Estimated by a model fitted to DFT

1. β-Ga2O3, H at an interstitial site as a nearest neighbour of Ba at a site normally held by Ga: ML-predicted HSE06 (remark: shallow levels aren't counted) transition level above valence band (+1/0) 0.95 eV
2. wurtzite GaN in P63mc, interstitial C next to interstitial H: estimated HSE06 binding energy for C_i(0) + H_i(-1) → C_i–H_i(-1) 1.94 eV
3. Si, interstitial Cr atom carrying total charge 0, diamond-cubic: surrogate r2SCAN activation energy for migration 0.96 eV
4. monoclinic ZrO2, Ti at a site normally held by Zr as a nearest neighbour of Na at a site normally held by Zr: surrogate HSE06 binding energy of the neutral pair 1.01 eV
5. 4H-SiC in P63mc, vacancy left by a missing Si atom paired with one Cr atom in an interstitial position at nearest-neighbour distance: ML-estimated HSE06 binding energy of the complex formed via v_Si(-2) + Cr_i(+1) → v_Si–Cr_i(-1) 4.74 eV
6. wurtzite AlN, As_Al-Cr_i complex: ML-HSE06 (remark: shallow levels aren't counted) transition level below conduction band (+1/0) 1.96 eV
7. diamond-cubic Ge in Fd-3m, Mn in place of one Ge atom next to substitutional Zn on the Ge sublattice: surrogate HSE06 neutral complex dissociation energy 1.08 eV
8. h-BN in P63/mmc, Si on B's site next to Sr on B's site: surrogate HSE06 binding energy at E_F = the valence band's top 0.2 eV
9. zinc-blende GaAs, Mn on Ga's site next to Te on As's site: surrogate HSE06 binding energy associated with Mn_Ga(-1) + Te_As(+1) → Mn_Ga–Te_As(0) 0.59 eV
10. monoclinic HfO2, nearest-neighbour pair of a single Be atom replacing Hf and the Zr-on-Hf substitution: ML-predicted HSE06 (remark: shallow levels aren't counted) thermodynamic charge transition level (+1/0) from the valence band 0.72 eV
11. CuAu-I ordered InGaAs2, vacant As site immediately neighbouring Cu at a site normally held by In, an ordered alloy: surrogate HSE06 (remark: shallow levels aren't counted) ε(0/-1) above the valence band maximum 0.15 eV
12. zircon-type HfSiO4, substitutional Zn on the Hf site as a nearest neighbour of the P-on-Si substitution: surrogate HSE06 complex binding energy, P_Si(+1) + Zn_Hf(0) → P_Si–Zn_Hf(+1) 0.36 eV
13. theta-Al2O3, nearest-neighbour pair of a vacancy left by a missing Al atom and O at an interstitial site: ML-HSE06 (remark: shallow levels aren't counted) thermodynamic +2/+1 level above the valence band 0.06 eV
14. TiO2, +2 state of the Cr interstitial, rutile: ML-estimated r2SCAN diffusion barrier 1.6 eV
15. bulk 2H-MoS2, N_S-Sr_Mo complex: ML-predicted HSE06 binding energy (positive if they attract) (N_S(0) + Sr_Mo(0) → N_S–Sr_Mo(0)) 0.94 eV
16. orthorhombic Si2N2O, nearest-neighbor pair of a Ca_Si substitution and C on the O site: surrogate HSE06 binding energy, neutral complex from neutral partners 2.33 eV